Formula & Functional & Remark & Energy of formation (E_form) [eV atom⁻¹] \\
\hline
amorphous Sb28Ge12Si12S39Se9 & ML-r2SCAN+D3 & a learned potential made the glass & -0.27 \\
amorphous Ga49Ti43Y8 oxide & ML-DFT-r2SCAN & a learned potential made the glass & -2.70 \\